Estimates, from a fitted model

For each compound: ML-estimated bulk modulus [gigapascals]; ML-estimated shear modulus [gigapascals]; ML-estimated highest phonon frequency [cm-1]
ZrMgSb: 73, 44, 277
Yb2STe2: 52, 22, 234
Pt3C: 238, 59, 612
Hf5Zr4Sn3C6: 179, 110, 597
Ti3Zn1.1C1.7O0.1: 152, 110, 665
Ba0.9Eu0.1TiO3: 126, 76, 625
V0.82Ti0.01Ta0.09Al1.08 (P4/mmm): 141, 90, 407
Cd0.2Mn0.8Te: 34.4, 13, 195